Provenance: each value below was estimated by a machine-learned model emulating the named method, and none was calculated or measured. Some random noise has been added.

The value we adopt for the ML-estimated HSE06 pair binding energy for neutral defects (positive means attraction) of N_Si–Zn_i in silicon is 2.50 eV.
Within the ML-estimated r2SCAN+rVV10 approximation, the relaxed separation work for a layer of Pt(001) on a substrate of baddeleyite-type HfO2(-111) with O at 0.56 monolayer coverage sandwiched between them (remark: this method failed a lab check: a work of adhesion's change between two substrates) takes the value 1.3 J m-2.
The ML-estimated HSE06 functional places the association energy (energy released on pairing) for neutral pair from neutral constituents for the arsenic–bismuth complex ($\mathrm{As_{Zn}}$–$\mathrm{Bi_{S}}$) in zinc blende ZnS at 3.4 eV.
Note that the ML-estimated HSE06 binding energy E<sub>b</sub> (neutral pair from neutral constituents, positive means attraction) for the Co-Mo pair (CoHf–MoHf) in monoclinic hafnium dioxide (P2<sub>1</sub>/c) is 1.4 eV.
